According to ML-r2SCAN, CuNb₂C MAX phase(0001) has a r2SCAN-calculated fluorine adsorption energy ΔE_F of -2.44 eV.
At the ML-r2SCAN level, Y2Mg4Ga3Si (P-4m2) shows an ω_p of 4.27 eV.
According to ML-r2SCAN, CrLi₈O₆(112̄0) (#185) has a VBM depth below vacuum of 3.42 eV.
According to ML-r²SCAN with HSE06 band edges, a Nb₂Se₃ contact to ZnO (0001̄) (remark: this method failed a lab check) has a barrier height Φ_Bn of 0.70 eV.